Estimates, from a fitted model

Columns: ML-estimated band gap E_g [eV]; ML-estimated bulk modulus [GPa]
Cs2SnBr3.5Cl2.5: 3.54, 11
Zn4.59GaIr0.41O7: 2.50, 160
monoclinic NiGe2S2N2 (space group C2/m): 1.75, 55
LiGa(SiSe3)2: 2.88, 33
Ba4MgV2MoO13: 2.85, 74
KSr0.98Ba0.02CO3F: 6.39, 49
monoclinic B1.4N0.6FeS2O8 (space group P2_1/c): 3.51, 44
PdCl: 1.51, 35
O0.2Te0.8Zn: 1.50, 60
Li2TeMo2Se8: 1.19, 20
Sm4MnRe4Pb2O18: 0.98, 130
Ta0.85Nb0.15PO5: 4.17, 90
Li2In3NiSe6: 1.52, 41
trigonal LiBaVF6 (space group P-31c): 3.26, 49
LiAl0.97B0.03H4: 5.43, 13
Rb2ZnSi3Se8: 3.03, 21